Surrogate-model predictions

P6/mmm HfB2(0001) on P213 CoSi(111); ML-predicted r2SCAN+rVV10; work of separation: 5.45 J/m²
antifluorite Rh2P (110)/cubic HoTl (100) stack; ML-predicted r2SCAN+rVV10; work of separation: 3.8 J/m²
orthorhombic Pt2Ge3 (100)/zircon-type YVO4 (100) stack; ML-predicted r2SCAN+rVV10 (remark: this method failed a lab check: work of separation); work of separation: 0.89 J/m²
P63/mmc Mg(10-10) on Pnma LaAsTe(001); ML-predicted r2SCAN+rVV10 (remark: this method failed a lab check: work of separation); work of separation: 0.92 J/m²
Fm-3m SrTe(100) on Pnnm RuSb2(010); ML-predicted r2SCAN+rVV10; work of separation: 0.41 J/m²
cubic Cu3TaS4 (110)/β-Ba2TiO4 (10-1) stack; ML-predicted r2SCAN+rVV10; work of separation: 1.02 J/m²
P-421c Pd4Se(100) on R-3c InF3(01-12); ML-predicted r2SCAN+rVV10 (remark: this method failed a lab check: work of separation); work of separation: 0.99 J/m²
tetragonal Co2B (110)/rhombohedral RbTbSe2 (11-20) stack; ML-predicted r2SCAN+rVV10 (remark: this method failed a lab check: work of separation); work of separation: 1.62 J/m²